These calculated values have been blurred a little, so none is exact.

We report the approximate HSE06 migration energy (E_m) for three-dimensional transport for F migration by the interstitial mechanism in C (Fd-3m, diamond-cubic, charge +1) (remark: The program warned of excitonic_instability at the lowest form or on the highest hop, so an electronic state may not be the lowest; At the highest saddle the closed shell isn't the lowest electronic state; If the spin changes on the way, to 2 unpaired electrons, the barrier in HSE06 could be as low as 4.49 eV) as about 4.6 eV.
At the approximate HSE06 level, the migration energy (E_m) for three-dimensional transport for Co migration by the interstitial mechanism in ZnTe (F-43m, zinc-blende, charge +1, unpaired electrons: 2) (remark: The search reached its limit of time before it had tried every likely hop, so a lower path is likelier than usual) is 0.33 eV.
[approximate r2SCAN] The (0 0 1) in-plane migration barrier for V_{O}-mediated C_{O} diffusion in wurtzite BeO (neutral) is about 3.4 eV.
The approximate HSE06 value of the (0 0 1) in-plane migration barrier for V_{Al}-mediated In_{Al} diffusion in wurtzite AlN (-3 charge state) is 2.47 eV.
If you need the (0 0 1) in-plane migration barrier for C migration by the interstitial mechanism in WS2 (P63/mmc, bulk 2H, charge 0), approximate r2SCAN gives 2.2 eV.
Property: migration energy along [0 1 0]; system: Ga_{i} diffusion in θ-Al2O3 (+3 charge state); approximate r2SCAN value: 0.8 eV.
With the approximate HSE06 functional, the (0 0 1) in-plane migration barrier for C migration by the interstitial mechanism in InGaAs2 (P-4m2, ordered zinc-blende, charge 0, unpaired electrons: 2) (remark: The search reached its limit of time before it had tried every likely hop, so a lower path is likelier than usual; In r2SCAN, with 0 unpaired electrons, a form that isn't compact lies up to 0.2 eV below the one that the barrier counts from; In r2SCAN, at the highest saddle, a mostly filled level lies 0.22 eV above the host's conduction edge, so with that method's gap the defect may not hold this charge there; In HSE06 the form with 0 unpaired electrons is 0.08 eV lower, and its own barrier is 0.68 eV) works out to about 0.41 eV.
For Be_{i} diffusion in zinc-blende InP (+2 charge state), the approximate r2SCAN migration energy (E_m) for three-dimensional transport is about 1.14 eV.
Checked the approximate HSE06 migration energy (E_m) for three-dimensional transport for H migration by the interstitial mechanism in SrTiO3 (I4/mcm, tetragonal, charge +1) and got 0.45 eV.
If you need the (0 0 1) in-plane migration barrier for P_{i} diffusion in 4H-SiC (+3 charge state), approximate r2SCAN gives about 1.76 eV.
[approximate HSE06] The migration energy (E_m) for three-dimensional transport for Ag_{i} diffusion in rhombohedral LaAlO3 (+2 charge state, unpaired electrons: 1) is about 1.50 eV.
[approximate r2SCAN] The migration energy along [0 0 1] for Ru migration by the interstitial mechanism in GeO2 (P3121, α-quartz, charge +2, unpaired electrons: 2) (remark: If the spin changes on the way, to 4 unpaired electrons, the barrier in r2SCAN could be as low as 0.44 eV; If the spin changes on the way, to 4 unpaired electrons, the barrier in HSE06 could be as low as 0.42 eV) is about 0.94 eV.
The migration energy (E_m) for three-dimensional transport that approximate HSE06 assigns to Ag migration by the interstitial mechanism in Al2O3 (R-3c, corundum, charge +2, unpaired electrons: 1) is 2.0 eV.
Question: For Cu_{i} diffusion in rutile TiO2 (+2 charge state, unpaired electrons: 1), what is the migration energy along [0 0 1] in approximate r2SCAN? Answer: 0.70 eV.
Q: What is the approximate r2SCAN (0 0 1) in-plane migration barrier for W_{i} diffusion in rutile SnO2 (+3 charge state, unpaired electrons: 1) (remark: r2SCAN's barrier changed by +0.36 eV from the smaller supercell to the larger, so it may not be converged in the cell's size; In r2SCAN, at the lowest form, a mostly filled level lies 0.40 eV above the host's conduction edge, so with that method's gap the defect may not hold this charge there)? A: about 1.03 eV.
